Estimates, from a fitted model

For each compound: ML-estimated volume per atom [Å³]; ML-estimated thermal conductivity k [W/m·K]; ML-estimated formation enthalpy [eV/atom]; ML-estimated Debye characteristic temperature [kelvin]
La$_2$O$_{12}$Rb$_2$S$_3$ 14.9 2.0 -2.52 340
F$_5$O$_2$Rb$_3$Te 18.4 0.65 -2.37 204
Zn$_{0.92}$Ni$_{0.08}$H$_6$O$_3$F$_3$ 8.6 1.9 -1.48 385
CaFO$_4$PZn 11.5 2.0 -2.93 491
Ni$_{0.96}$Co$_{0.04}$Ti$_2$O$_5$ (C2/c, No. 15) 10.6 3.6 -2.77 612
PdPrSn$_2$ 24 15 -0.86 226
Dy$_{0.3}$La$_{0.7}$VMo$_2$O$_8$ 12.6 2.4 -2.57 418
K2SrSb2O7 14.8 2.4 -2.14 432